Rough figures, taken from calculations and perturbed at random

At the approximate DFT (r2SCAN) level, S migration by the vacancy mechanism in SiC (P63mc) (4H, on Si's site, paired with a vacancy of Si, charge -2) shows an Em in the (0 0 1) plane of 4.5 eV.
According to approximate DFT (r2SCAN), Ni diffusing interstitially in θ-aluminum oxide (q = 0) has a migration energy along [0 1 0] of 0.4 eV.